Estimated by a model fitted to DFT

We ran ML-predicted r2SCAN+rVV10 on the β-Mo$_2$N(100)/SiC(110) (F$\bar{4}$3m) interface (remark: this method failed a lab check: work of separation) and found that its ideal work of separation is 3.03 J m⁻². When the cubic CoSi$_2$(110)/rhombohedral Sb$_2$Te$_3$(0001) interface is calculated with ML-predicted r2SCAN+rVV10 (remark: this method failed a lab check: work of separation), the ideal work of separation is 0.94 J m⁻². We ran ML-predicted r2SCAN+rVV10 on the monoclinic ZrTe$_3$(001)/cubic Fe(110) interface and found that its ideal work of separation is 1.53 J m⁻². We ran ML-predicted r2SCAN+rVV10 on Hf(0001) on a Ti-terminated CaTiO$_3$(010) substrate (remark: this method failed a lab check: a work of adhesion's change between two substrates) and found that its ideal work of separation is 2.83 J m⁻².